ML estimates for materials that may not exist.

According to ML-r2SCAN+rVV10 with HSE06 band edges, a P63/mmc Er(10-11)/F-43m GaP(111)B Schottky contact (remark: this method failed a lab check; 4f levels left out) has a Schottky barrier Φ_n of 1.23 eV.
At the ML-DFT (r2SCAN) level, rhombohedral Y4TiFe2As7 (#160) shows a bare plasma frequency ω_pl of 1.78 eV.
At the ML-DFT (PBEsol) level, hexagonal DyPdSb (#186) shows a rigidity modulus of 46.0 GPa.
According to ML-r2SCAN+rVV10, triclinic MgTa2Te5Br10O4 (#2) has an effective hole mass of 2.21 mₑ.
According to ML-DFT (r2SCAN), Li27Ca2Al12ZnNiPd (Imm2) has a bulk modulus B_0 of 35.2 GPa.
According to ML-r2SCAN+rVV10, non-crystalline 64.1GeO2–27.2SiO2–8.7Ta2O5 (mol%) (remark: a learned potential made the glass) has a material density of 3.96 g/cc.
At the ML-DFT (r2SCAN) level, an amorphous SiO2–HfO2 dielectric stack incorporating a layer of Ba–Eu–O with cation fractions of 50% Ba and 50% Eu (remark: a learned potential made the glass; this method failed a lab check; the HfO2 is largely crystalline) shows a ΔV_th of -0.968 V.
According to ML-hybrid DFT (HSE06), the (001) surface of monoclinic SrSiO3 (strontium metasilicate) (#14) (from the bulk band edges) has an ionization energy of 6.89 eV.
At the ML-DFT (r2SCAN) level, the hexagonal In2NbO5(0001) surface (#194) shows a surface energy γ of 0.29 J m⁻².
At the ML-DFT (r2SCAN) level, the rhombohedral PbSb2S4(0001) surface (#166) shows an ionization energy of 6.06 eV.
According to ML-hybrid DFT (HSE06), orthorhombic Sr3GaN3 (#64) has an estimated energy band gap of 1.85 eV.
At the ML-DFT (r2SCAN) level, orthorhombic Ba5Si2N6 (#19) shows an electronic part of the relative permittivity at the r²SCAN level of 5.81.
According to ML-DD-r2SCANH with spin-orbit coupling, rhombohedral Ta2Fe3GaP (#160) has an estimated energy band gap of 0.85 eV.
According to ML-DFT (PBEsol), the orthorhombic LiNb2O4N(310) surface (#63) has an ionization energy of 6.07 eV.
At the ML-r2SCAN+U level, orthorhombic NiIn2O5 (#62) shows a bulk modulus B_0 of 180 GPa.
According to ML-DFT (r2SCAN), the ZnO(0001)–VP4 interface has a specific interfacial energy of 1.12 J m⁻².